Surrogate-model predictions

estimated r²SCAN+rVV10 predicts that P3121 IrGe4(10-11) on P63/mmc Sm(0001) has an ideal work of separation of 2.97 J m⁻².
estimated r²SCAN+rVV10 predicts that hexagonal HfB2(10-11) on top of L12 Ni3Si(111) has an ideal work of separation of 4.12 J m⁻².
estimated r²SCAN+rVV10 predicts that a Pb(111)/TiSi(210) stack (remark: this method has passed no lab check, and failed one on pairs that react) has an ideal work of separation of 1.17 J m⁻².
estimated r²SCAN+rVV10 predicts that fcc Cu(100) on top of orthorhombic NaAlF4(010) (remark: this method failed a lab check: work of separation) has an ideal work of separation of 0.27 J m⁻².